Estimates for ideal, clean interfaces

According to ML-estimated r2SCAN+rVV10, a LaSe(100)/Mo₂N(001) stack has a work of separation of 1.9 J/m².
According to ML-estimated r2SCAN+rVV10, a Pt₂Ge₃(201)/SrPd₅(10-10) stack has a work of separation of 3.3 J/m².
At the ML-estimated r2SCAN+rVV10 level, CuAu(101)/FeSi-type RhSi(001) (remark: this method has passed no lab check, and failed one on pairs that react) shows a work of separation of 2.5 J/m².
At the ML-estimated r2SCAN+rVV10 level, a Rb₂PtCl₆(110)/CaIn₂P₂(0001) stack shows a work of separation of 0.6 J/m².
At the ML-estimated r2SCAN+rVV10 level, a LaCu₂(10-11)/Ta₄AlC₃(0001) stack shows a work of separation of 3.1 J/m².
According to ML-estimated r2SCAN+rVV10, a Ti₂O(01-11)/Sb₂Te₃(0001) stack (remark: this method failed a lab check: work of separation) has a work of separation of 1.7 J/m².
At the ML-estimated r2SCAN+rVV10 level, a HfMo₂(100)/YSe(100) stack shows a work of separation of 2.1 J/m².
According to ML-estimated r2SCAN+rVV10, a TiSi₂(001) (Fddd)/CuBr(100) stack (remark: this method failed a lab check: work of separation) has a work of separation of 1.3 J/m².
At the ML-estimated r2SCAN+rVV10 level, a Co₂AlSi₂(11-20)/Ge(110) stack (remark: this method failed a lab check: work of separation) shows a work of separation of 2.1 J/m².
At the ML-estimated r2SCAN+rVV10 level, a CaO₂H₂(0001)/BaMg₂Sb₂(0001) stack shows a work of separation of 0.6 J/m².
At the ML-estimated r2SCAN+rVV10 level, an YZn(110)/K₂PtS₂(011) stack (remark: this method failed a lab check: work of separation) shows a work of separation of 0.9 J/m².
At the ML-estimated r2SCAN+rVV10 level, a ZrSiSe(001)/KI(100) stack (remark: this method failed a lab check: work of separation) shows a work of separation of 0.3 J/m².
At the ML-estimated r2SCAN+rVV10 level, R-3m Bi(01-12) on P63/mmc C(0001) shows a work of separation of 0.3 J/m².
At the ML-estimated r2SCAN+rVV10 level, a trigonal SiO₂(10-10)/CdCN₂(01-12) stack shows a work of separation of 2.2 J/m².
At the ML-estimated r2SCAN+rVV10 level, a PdTe(10-11)/ScSi(111) stack shows a work of separation of 1.9 J/m².
At the ML-estimated r2SCAN+rVV10 level, a TiB₂(10-11)/InSe(0001) (P6₃/mmc) stack (remark: this method failed a lab check: work of separation) shows a work of separation of 0.5 J/m².